Estimates, from a fitted model

# ML-estimated formation enthalpy [eV per atom]; ML-estimated volume modulus [GPa]; ML-estimated melting point [K]; ML-estimated average volume per atom [Å³]
Cu8GeTe6, -0.14, 57, 1112, 21.8
Al₂Cr, -0.16, 110, 1515, 14.32
HIC, 0.18, 9.5, 446, 21.0
Na₂O₂Zn, -1.64, 62, 1231, 13.49
SmRu2C8BrO9, -1.06, 25.0, 927, 18.23
MnMo₆O₁₃, -2.06, 195, 1647, 11.17
CoSe₀.₀₄₄₅S₀.₈₄₅₅ (space group Fm3̄m, cubic), -0.50, 114, 1517, 14.42
Cu₈S₆Sn, -0.31, 72, 1231, 16.79
EuW₀.₇Pd₁.₃P₂, -0.89, 94, 1516, 17.61
VCoAg2F9, -2.20, 44.0, 687, 13.34
ClCoO, -1.01, 38.0, 959, 15.69
K₃N₃W, -0.54, 38.3, 1052, 20.1
Bi₂O₇Si₂, -2.27, 72, 1301, 13.88
As₃Sc₅, -1.27, 92, 2277, 19.92
Ag2PdBr4, -0.48, 21.5, 627, 26.9
Nb₃O₂, -1.75, 241, 2154, 13.31
Cl₆KLaRb₂, -2.43, 16.0, 992, 35.3
Gd₄O₃₀Te₈Ti₃, -2.23, 73, 1313, 13.73
O₉Sn₃Te₂, -1.55, 81, 1341, 13.61
Sr5Sb2O10, -2.74, 117, 2332, 14.80
NiScTi₂, -0.24, 101, 1393, 16.94
CrCu, 0.10, 135, 1496, 12.59
GaTi, -0.48, 116, 1736, 15.97
Te3O, -0.38, 24.7, 742, 26.6
H₄NaNd, -0.51, 37.6, 1004, 12.45
BaNb₂Ni₉O₂₄W₃, -1.98, 152, 1778, 11.11
CsF₅Mg₂, -3.65, 45.2, 1212, 15.31
AuHf, -0.59, 158, 2119, 19.07
H₅Pr, -0.40, 44.9, 854, 9.97
Mn5F3 (space group P63/mcm), -1.57, 82, 1373, 13.12
DyIS, -2.05, 24.6, 1679, 32.8
HoO2, -3.39, 178, 2451, 12.44